A fitted model's guesses for real and hypothetical materials.

With ML-DFT-r2SCAN, we obtain for the (112) surface of Au4Be3 in I4/mmm a γ_surf of 1.09 J/m^2.
With ML-DFT-r2SCAN, we obtain for the (21-1) surface of FeAlTe3 in P2/c a γ_surf of 0.14 J/m^2.
With ML-DFT-PBEsol, we obtain for the (0001) surface of Rh2In2Sn in P-3m1 a γ_surf of 1.16 J/m^2.
Calculations on the (210) surface of ZnFe6Si in Pm-3 with ML-DFT-r2SCAN yield a γ_surf of 2.09 J/m^2.